Estimated by a model fitted to DFT

Immm V3B4(001) on P42/nmc ZrO2(100) / surrogate r²SCAN+rVV10 (remark: this method failed a lab check: work of separation) / work of separation W_sep: 2.4 J m-2
YPd3 (111) on Bi2O2Se (112) / surrogate r²SCAN+rVV10 (remark: this method failed a lab check: work of separation) / work of separation W_sep: 1.8 J m-2
Fd-3m YNi2(100) on Fd-3m Gd2Ti2O7(100) / surrogate r²SCAN+rVV10 (remark: this method failed a lab check: work of separation) / work of separation W_sep: 2.7 J m-2
Fm-3m Ag(110) on Fm-3m Pd(111) / surrogate r²SCAN+rVV10 / work of separation W_sep: 2.8 J m-2
cubic C (111) on PbTi3O7 (001) / surrogate r²SCAN+rVV10 / work of separation W_sep: 2.2 J m-2
Pm-3m PaIr3(100) on Pnma SrHfO3(101) / surrogate r²SCAN+rVV10 (remark: this method failed a lab check: work of separation) / work of separation W_sep: 2.8 J m-2
V (100) on Al (100) / surrogate r²SCAN+rVV10 / work of separation W_sep: 3.8 J m-2
HfO2 (110) (polar orthorhombic hafnia type)/Al3Sc (111) interface / surrogate r²SCAN+rVV10 (remark: this method failed a lab check: a work of adhesion's change between two substrates) / work of separation W_sep: 1.5 J m-2
Fd-3m TiW(110) [bcc (110)] on Fm-3m CeO2(110) / surrogate r²SCAN+rVV10 (remark: this method failed a lab check: work of separation) / work of separation W_sep: 2.9 J m-2
MoP2 (010) on ZnF2 (110) / surrogate r²SCAN+rVV10 (remark: this method failed a lab check: work of separation) / work of separation W_sep: 0.3 J m-2
GaAs (111)A on ZnSe (111)A / surrogate r²SCAN+rVV10 / work of separation W_sep: 0.8 J m-2
I-4 Ti3Ge(110) on Fm-3m Au(111) / surrogate r²SCAN+rVV10 / work of separation W_sep: 3.1 J m-2